Estimated by a model fitted to DFT

Si-site Co with an adjacent Si vacancy [+1] in SiC (P63mc) (4H) was studied in ML-predicted r2SCAN, where its migration enthalpy equals 5.08 eV.
Mn on Hf's site next to Y on Hf's site in monoclinic HfO2 was studied in estimated HSE06, where its complex binding energy with E_F at the host's own trapped hole's level equals 0.24 eV.
Within ML-estimated HSE06, the Hf_Zn-Hf_Zn complex in wurtzite ZnO is found to have a pair binding energy at total charge +4 of -1.64 eV.
Within ML-HSE06, Ga occupying one Hf site immediately neighbouring substitutional As on the O site in Hf0.5Zr0.5O2 in hafnia's polar orthorhombic form, with Hf and Zr in alternate (001) planes is found to have a binding energy for As_O(+7) + Ga_Hf(-1) → As_O–Ga_Hf(+6) of 2.9 eV.